Machine-learning estimates, not calculations

With estimated r²SCAN+rVV10, we obtain for TiSe(10-10) (P63/mmc) on Co(111) (Fm-3m) a W_sep of 2.66 J/m2.
With estimated r²SCAN+rVV10, we obtain for TmAu(100) (Pm-3m) on NbGa3(001) (I4/mmm) a W_sep of 2.97 J/m2.